Estimates, from a fitted model

Columns: ML-estimated Poisson's ratio; ML-estimated melting temperature [K]; ML-estimated bulk modulus B [GPa]; ML-estimated atomic volume [Å^3]
potassium hexafluorocobaltate(III) = 0.31 1000 39 15.90
HfC0.8004O0.0696 (Fm-3m) = 0.19 3700 230 13.04
CdS<sub>0.9</sub>Se<sub>0.1</sub>O<sub>3</sub> = 0.32 1000 50 14.03
Ta<sub>0.916</sub>C<sub>0.06</sub>B<sub>1.94</sub> = 0.22 3300 330 8.72
Zr<sub>0.86</sub>Ce<sub>0.14</sub>O<sub>2</sub> = 0.31 2300 160 11.96
CrCoSe (Fm-3m) = 0.28 1300 100 14.16
PdIn<sub>9</sub>Ca = 0.32 690 51 24.7
Bi<sub>0.45</sub>Sb<sub>1.55</sub>Se<sub>3</sub> = 0.28 900 35 27.3
Cr<sub>2.9</sub>Co<sub>0.1</sub>C<sub>2</sub> = 0.25 1900 290 8.87
Zr<sub>0.7</sub>Yb<sub>0.3</sub> = 0.29 1400 61 26.4
Nb<sub>0.9</sub>Pd<sub>0.1</sub>Sb<sub>4</sub> = 0.25 1200 80 24.8
Cr<sub>11</sub>H<sub>21</sub> = 0.24 990 100 6.79
CrRuO3 = 0.32 1800 210 9.84
TiSb2CdNi2 = 0.30 1200 100 18.49
RuGaTi<sub>6</sub>C<sub>4</sub> (P6<sub>3</sub>/mmc) = 0.23 2300 190 12.12
B<sub>2</sub>Ba<sub>0.9</sub>C<sub>3</sub>H<sub>13</sub>La<sub>0.1</sub> = 0.29 600 16 9.96
Nb<sub>0.06</sub>Ta<sub>0.94</sub>C<sub>0.98</sub> = 0.23 4000 340 10.99
Ti4GaN3 = 0.22 2400 220 11.27
GaMn<sub>2</sub>Ge<sub>2</sub> = 0.24 1000 90 15.21
CsMg<sub>2</sub>Ta<sub>0.1</sub>Nb<sub>2.9</sub>O<sub>10</sub> = 0.29 1700 90 14.16
ZnCl<sub>0.06</sub>I<sub>1.94</sub> = 0.27 710 14 37.3
ZrSb = 0.27 2000 100 23.9
Al<sub>0.95</sub>Si<sub>0.05</sub>Ni = 0.31 1800 160 11.95
CuSn6 = 0.32 510 54 25.2